Output of a DFT surrogate for known or invented materials (not simulated directly).

ML-r²SCAN+rVV10 gives non-crystalline LaO<sub>0.61</sub>N<sub>0.59</sub> (remark: a learned potential made the glass) a mass density (ρ) of 6.02 g cm⁻³. ML-r²SCAN+rVV10 predicts that non-crystalline As<sub>34</sub>Nb<sub>34</sub>Te<sub>23</sub>La<sub>9</sub> (remark: a learned potential made the glass) has a mass density (ρ) of 6.30 g cm⁻³. ML-r²SCAN+rVV10 gives amorphous B-Si-O-N (cation ratio B:Si = 70:30, N/(N+O) = 0.87) (remark: a learned potential made the glass) a mass density (ρ) of 2.50 g cm⁻³. ML-r²SCAN+rVV10 predicts that amorphous Sn8As92 (remark: a learned potential made the glass) has a mass density (ρ) of 5.03 g cm⁻³. ML-r2SCAN gives a-Fe<sub>69</sub>B<sub>19</sub>Mo<sub>12</sub> (remark: a learned potential made the glass) a mass density (ρ) of 7.78 g cm⁻³. ML-r²SCAN+rVV10 predicts that non-crystalline TiO<sub>2</sub>-P<sub>2</sub>O<sub>5</sub>-SnO<sub>2</sub> (28.1 mol% SnO<sub>2</sub> and 17 mol% P<sub>2</sub>O<sub>5</sub>, balance TiO<sub>2</sub>) (remark: a learned potential made the glass) has a mass density (ρ) of 3.95 g cm⁻³. ML-r²SCAN+rVV10 predicts that amorphous Zr66Y34 oxynitride with 28% N (remark: a learned potential made the glass) has a mass density (ρ) of 5.38 g cm⁻³. ML-r²SCAN+rVV10 gives non-crystalline Ge<sub>41</sub>Se<sub>29</sub>Sn<sub>17</sub>Te<sub>13</sub> (remark: a learned potential made the glass) a mass density (ρ) of 5.38 g cm⁻³. ML-r²SCAN+rVV10 predicts that non-crystalline TiO<sub>2</sub>/La<sub>2</sub>O<sub>3</sub>-doped HfO<sub>2</sub> (11.3 mol% TiO<sub>2</sub> and 2.6 mol% La<sub>2</sub>O<sub>3</sub>) (remark: a learned potential made the glass) has a mass density (ρ) of 8.78 g cm⁻³. ML-r²SCAN+rVV10 gives non-crystalline Te<sub>67</sub>As<sub>22</sub>Ge<sub>7</sub>Si<sub>4</sub> (remark: a learned potential made the glass) a mass density (ρ) of 5.30 g cm⁻³. ML-r²SCAN+rVV10 gives non-crystalline Sb<sub>36</sub>Te<sub>33</sub>Se<sub>31</sub> (remark: a learned potential made the glass) a mass density (ρ) of 5.56 g cm⁻³. ML-r²SCAN+rVV10 predicts that non-crystalline Al<sub>2</sub>O<sub>3</sub>/B<sub>2</sub>O<sub>3</sub>-doped SiO<sub>2</sub> (14.7 mol% Al<sub>2</sub>O<sub>3</sub> and 2.9 mol% B<sub>2</sub>O<sub>3</sub>) (remark: a learned potential made the glass) has a mass density (ρ) of 2.31 g cm⁻³.